Sr2ScVO6 (P63cm) | ML-r²SCAN | density-of-states mass of conduction electrons: 3.6 m_0
SrPtSbTe6 (P312) | ML-r²SCAN | ΔHf (incl. SOC): -0.50 eV/atom
Pm2PbO4(OH)2 (C2/c) | ML-r²SCAN | elastic constant C66: 37.9 GPa
HfO2(011) [Pbca]/orthorhombic Al4CO4(110) | ML-r²SCAN+rVV10 | interfacial dipole: -0.94 eV
Pnnm RuSb2(010) on I-4 ZnAl2Se4(100) | ML-r²SCAN+rVV10 with HSE06 band edges | conduction-band offset (RuSb2 minus ZnAl2Se4): -1.54 eV
Pd2ZnSi (Fm-3m), neutral palladium vacancy defect (Vac_Pd), under palladium-rich conditions | ML-r²SCAN | formation energy before relaxation: 1.29 eV
Ca2Rh3PdSn4 (I4/mmm) | ML-r²SCAN | DOS at the Fermi level: 0.600 per eV per atom
HoAgP2 (P312) | ML-r²SCAN | reflectivity for light of wavelength 450 nm: 41.5 %
SrCu4In (F-43m) | ML-PBEsol | atomic volume: 16.1 Å³ per atom
Ta3AgSe2B6 (Imm2) | ML-r²SCAN+rVV10 | smallest intraband plasma frequency: 1.56 eV
Sr7Cu2Sn2Pd4 (Pmma) | ML-r²SCAN | absorption cross section per particle volume (C_abs/V) for a small sphere immersed in water, 400 to 700 nm: 26.3 μm²/μm³
BGa3N4 (Cm) | ML-r²SCAN | square of the largest thickness-shear coupling factor k: 1.9 %